{"compound": "Ca(BF4)2 (calcium tetrafluoroborate)", "space_group": "C2/m, monoclinic", "method": "ML-r²SCAN", "mh [m_e]": 13.5}
{"compound": "HgZr2Br4", "space_group": "C2/m", "method": "ML-r²SCAN+rVV10", "mh [m_e]": 0.80}
{"compound": "LaSbF8", "space_group": "P21/m, monoclinic", "method": "ML-r²SCAN", "mh [m_e]": 16.0}
{"compound": "cubic perovskite lithium barium hydride", "method": "ML-r²SCAN+rVV10, without spin-orbit coupling, averaged at 300 K, over all directions", "direction-averaged hole mass [m_e]": 0.49}
{"compound": "RaTiO3", "space_group": "R3m, rhombohedral", "method": "ML-r²SCAN", "mh [m_e]": 2.19}
{"compound": "Rb2TiCrCl6", "space_group": "I4/m, tetragonal", "method": "ML-r²SCAN+U+rVV10", "mh [m_e]": 5.8}
{"compound": "Mg2FeScO4", "space_group": "P-3m1, trigonal", "method": "ML-r²SCAN+U", "mh [m_e]": 9.9}
{"compound": "C9H15NbSe8", "space_group": "P-1, triclinic", "method": "ML-r²SCAN+rVV10", "mh [m_e]": 3.5}
{"compound": "Fr3WO3F3", "space_group": "R3, rhombohedral", "method": "ML-r²SCAN", "mh [m_e]": 14.2}
{"compound": "Cs2AsOF5", "space_group": "I4mm, tetragonal", "method": "ML-r²SCAN", "mh [m_e]": 7.2}
{"compound": "S5H6O3", "space_group": "P21/c, monoclinic", "method": "ML-r²SCAN+rVV10", "mh [m_e]": 5.0}
{"compound": "GdTiCu2O2Se2", "space_group": "Cm, monoclinic", "method": "ML-r²SCAN", "mh [m_e]": 3.3}
{"compound": "Fe2VF6", "space_group": "P42/mnm, tetragonal", "method": "ML-r²SCAN+rVV10", "mh [m_e]": 25.7}
{"compound": "Rb2MnV2O7", "space_group": "P42/mnm, tetragonal", "method": "ML-r²SCAN+U", "mh [m_e]": 19.5}
{"compound": "GaRhBr6", "space_group": "C2, monoclinic", "method": "ML-r²SCAN+rVV10", "mh [m_e]": 2.22}
{"compound": "Bi2O2(TeO3)", "space_group": "C2/c, monoclinic", "method": "ML-r²SCAN", "mh [m_e]": 2.21}